Estimated by a model fitted to DFT

Compound & Functional & Work of separation [J/m²] \\
\hline
rhombohedral LaAlO$_3$ (10$\bar{1}$4)/cubic ScPdSb (110) & estimated r²SCAN+rVV10 & 1.4 \\
cubic HoTe (100)/hexagonal Re (0001) & estimated r²SCAN+rVV10 & 2.28 \\
tetragonal BaS$_3$ (001)/cubic SiC$_2$N$_4$ (100) & estimated r²SCAN+rVV10 & 1.29 \\
cubic MgAl$_2$O$_4$ (111)/orthorhombic MgGeN$_2$ (010) & estimated r²SCAN+rVV10 & 2.33 \\